Estimates, from a fitted model

Each compound, then its ML-estimated coefficient of thermal expansion [10⁻⁶/K]
ordered Ba0.4Sr2.6Sb2: 17
Ti3Si0.3Ge0.7C2: 9
CrS4Sr2: 15
ordered In0.75Ga0.25: 28
C2Er3Pd: 9
tetragonal AlCaO2 [I41/amd]: 12
LaPd2O4: 11
Cs3Li(CrO4)2: 30
W2SO7: 12
Al2Si2O7: 3.8
BaBRu2 [I4/mcm]: 8
RbCr3S3: 24
La0.94Ce0.06Y: 9
ErO4Sb: 6.8
Zr0.1Al0.9: 17
BaRh2O4: 8